Learned estimates of DFT results for real and hypothetical materials

* Si0.53125Ge0.40625Sn0.0625–Si heterointerface, strained to In0.25Al0.125Ga0.625As (110): ML-HSE06+SOC (remark: this method failed a lab check) E_c(second layer) - E_c(first layer) -0.2 eV
* PbZr3O7 [P21/m]: ML-r2SCAN compression modulus 148 GPa
* LiSrP3O9 [P-1], neutral O vacancy, O-rich: ML-r2SCAN formation energy E_f 4.1 eV
* In0.75Ga0.25As0.875P0.125–AlSb0.75As0.25 heterointerface, strained to In0.875Al0.125As (001): ML-HSE06+SOC (remark: this method failed a lab check) E_v(first layer) - E_v(second layer) -0.1 eV
* Pb3Ta on amorphous HfO2 with 7 O/nm² between them: ML-r2SCAN (remark: a learned potential made the glass; this method failed a lab check) effective metal work function 4.6 eV
* MgP2O6 [C2/c], N on O's site: ML-r2SCAN with HSE06 band edges (remark: further charges may be stable) (-1/0) charge transition level above the VBM 2.6 eV
* β-Al0.75Ga1.25O3/β-In0.25Ga1.75O3 on β-Al1.5In0.5O3(−201): an ML model of a dielectric-dependent hybrid+SOC (remark: this method failed a lab check) E_v(first layer) - E_v(second layer) -0.2 eV
* anti-ThCr2Si2-type La2BiO2(103)/cubic CaSe(100): ML-r2SCAN+rVV10 with HSE06 band edges (remark: this method failed a lab check) barrier height Φ_Bn 1.0 eV
* Pmmn Cu3Al(100) on Pm-3m SrTiO3(100): ML-r2SCAN+rVV10 with HSE06 band edges (remark: this method failed a lab check) barrier height Φ_Bn 0.2 eV
* Sr2MgAlN3 [P21, #4], at 300 K: ML-r2SCAN phonon thermal conductivity of the isotopically pure crystal 6 W/(m·K)
* Re-doped Al at 450 K: ML-r2SCAN Gibbs free energy of grain boundary segregation -0.3 eV
* Gd3W2P3N12 [P-1, #2]: ML-HSE06 predicted band-gap energy 2.6 eV